Predictions of a model fitted to DFT for materials that may not exist (not first-principles results).

Within an ML model of a dielectric-dependent hybrid+SOC, the interface of SrHf0.25Zr0.75O3 with AgNbO3 (substrate: NdScO3(001)) (remark: this method failed a lab check) is found to have a hole barrier from the first layer into the second of -1.30 eV.
Within ML-r²SCAN and r²SCAN+rVV10, NaAgCdSe2 (space group P2/m) is found to have an electronic permittivity of 6.55.
B2AsP (space group #122) (at 300 K) was studied in ML-r²SCAN+rVV10, where its isotopically pure lattice thermal conductivity equals 282 W/(m K).
the interface between TiGa and amorphous HfO2 was studied in ML-DFT-r2SCAN (remark: a learned potential made the glass; this method failed a lab check), where its effective work function equals 3.77 eV.
Sr2Pt3O9 (space group #197) was studied in ML-DFT-r2SCAN, where its formation energy equals -1.36 eV per atom.
Within ML-DFT-HSE06, MgGe2Se5 (space group #5) is found to have an electronic permittivity of 6.26.
Within ML-DFT-PBEsol, LaCo2Si (space group Cmcm) is found to have a shear modulus of 48.0 GPa.
Within ML-DFT-r2SCAN, germanium in nickel at 750 K is found to have a free energy of segregation to grain boundaries of -0.37 eV.
Within ML-DFT-r2SCAN, the Mg_Zn–Zn_Mg double antisite in ordered Mg0.5Zn0.5S (space group #115) (charge: 0) is found to have an energy to exchange two nearby atoms of -0.07 eV.
A Rb vacancy (VRb) in Rb2SiSe3 (space group #58) was studied in ML-DFT-HSE06 (remark: further charges may be stable), where its transition level above valence band (0/-1) equals 0.56 eV.
Ag3Ir (space group #185) was studied in ML-DFT-r2SCAN, where its phonon-limited resistivity at 300 K equals 9.6 μΩ cm.
β-Al0.5In0.5GaO3/β-Al0.75Ga1.25O3 on β-Al1.25In0.5Ga0.25O3(−201) was studied in an ML model of a dielectric-dependent hybrid+SOC (remark: this method failed a lab check), where its electron barrier from the first layer into the second equals 0.39 eV.